Estimates from a network trained on simulations for real and hypothetical materials:

With ML-DFT (r2SCAN), we obtain for SrScAlTiO6 (P2_1, No. 4) (temperature: 300) an isotopically pure average lattice thermal conductivity at 300 K (r2SCAN, BTE) of 4 W/mK. With ML-DFT (r2SCAN), we obtain for KCaAs (P-62m) an isotopically pure average lattice thermal conductivity at 300 K (r2SCAN, BTE) of 2.0 W/mK.